# Machine-learning estimates for known or invented materials (not calculations)

| Compound | Symmetry | Theory | Result |
|---|---|---|---|
| MnAgGa | P3m1, trigonal | ML-r2SCAN, quasi-harmonic to first order | mean linear thermal expansion at 300 K by r2SCAN 22 10⁻⁶/K |
| BeInAsS | P3m1 | ML-r2SCAN+rVV10, quasi-harmonic to first order | mean linear thermal expansion at 300 K by r2SCAN 7 10⁻⁶/K |
| MgFeO2 | P-421m | ML-r2SCAN+U | mean linear thermal expansion at 300 K 9 ppm/K |
| Au₅Pd₆Ag₄Si₁₆ | F-43m, cubic | ML-r2SCAN, quasi-harmonic to first order | mean linear thermal expansion at 300 K by r2SCAN 13 10⁻⁶/K |